Properties predicted by machine learning for real and hypothetical materials:

Within ML-r2SCAN, the (21-31) surface of Gd3ScO6 [R-3] is found to have an ionization potential (IP) of 4.87 eV.

tetragonal Ba1 C4 [No. 141] was studied in ML-r2SCAN+rVV10, where its predicted VBM–CBM gap equals 0.00 eV.

an orthorhombic Ta5B6(111)/InSe(0001) [P-6m2] Schottky contact, lattice match 2 was studied in ML-r2SCAN+rVV10 with HSE06 band edges (remark: this method failed a lab check), where its Φ_Bn equals 0.07 eV.

Within ML-rev-vdW-DF2, orthorhombic nitrosonium tetrafluoroborate [No. 19] is found to have a predicted VBM–CBM gap of 2.81 eV.

trigonal Ag3 Hf3 Pd2 Zn1 [No. 147] was studied in ML-r2SCAN, where its enthalpy of formation equals -0.31 eV per atom.

amorphous Si68Ta22Sc10 oxide was studied in ML-r2SCAN (remark: a learned potential made the glass), where its E_form equals -2.98 eV per atom.

monoclinic Ba6 Cl3 P2 Rh1 [No. 12] was studied in ML-r2SCAN+rVV10, where its hole effective mass m_p* equals 6.8 m0.

ErNiSn [P63mc] was studied in ML-r2SCAN, where its bulk modulus equals 98 GPa.

monoclinic Ba3 Ge4 Ru2 [No. 12] was studied in ML-r2SCAN, where its bulk modulus equals 50.8 GPa.

Within ML-r2SCAN, the (100) surface of AgRbS [F-43m] is found to have a surface energy of 0.21 J m⁻².

monoclinic O1 Sc3 Zr1(20-1) surface [No. 8] was studied in ML-RPBE, where its DFT (RPBE) adsorption energy for H* equals -1.10 eV.

the interface of GaSb0.3125As0.6875 with Zn0.4375Cd0.0625Mg0.5Te, coherently strained to (001)-oriented InP was studied in ML-HSE06+SOC (remark: this method failed a lab check), where its conduction band discontinuity ΔE_c (positive if higher in Zn0.4375Cd0.0625Mg0.5Te) equals 0.92 eV.

Within ML-r2SCAN+rVV10, amorphous Zn55Sn18Ge15W12 oxide (remark: a learned potential made the glass) is found to have an elastic modulus of 87 GPa.

Within ML-HSE06, monoclinic Al15 As8 Fe1 Sb8 [No. 5] is found to have a predicted VBM–CBM gap of 0.94 eV.

Within ML-r2SCAN+rVV10, monoclinic Cr1 Ge4 K10 Sb1 Se13 [No. 3] is found to have an average electron effective mass of 4.5 m0.

Within ML-r2SCAN+rVV10, orthorhombic Ca1 Cu2 O3 [No. 59] is found to have an average electron effective mass of 3.1 m0.

Within an ML model of a learned potential, amorphous Te9As9S82 is found to have a mass density of 2.62 g/cm3.

monolayer WSSe (Se side down)/RuAl(110) was studied in ML-r2SCAN+rVV10, where its unrelaxed interfacial cleavage energy equals 1.12 J m⁻².

A cobalt-on-lithium substitution (CoLi) in monoclinic Be1 Li1 N1 [No. 14] was studied in ML-DD-RSH-CAM (remark: further charges may be stable), where its (0/-1) CTL above the VBM equals 4.94 eV.

Within ML-r2SCAN with HSE06's shift, a-Zn-Ga-W-O (cation ratio Zn:Ga:W = 75:17:8) (remark: a learned potential made the glass; this method failed a lab check) is found to have a predicted optical band gap (Tauc) of 2.99 eV.

Within ML-r2SCAN, a single cobalt impurity atom in hexagonal gold [No. 194] is found to have a heat of solution with respect to the pure elemental solute of 0.67 eV.

The (121) surface of GeB2O4 [Pnma] was studied in ML-r2SCAN, where its ionization potential (IP) equals 6.54 eV.

orthorhombic Au4 Ce1 Ni1(110) surface [No. 63] was studied in ML-r2SCAN, where its E_vac − E_F equals 4.39 eV.

Within ML-r2SCAN+U, a neutral missing oxygen atom (Va(O)) in hexagonal O5 Sn1 V2 [No. 194] (O-rich) is found to have an energy of formation of 4.30 eV.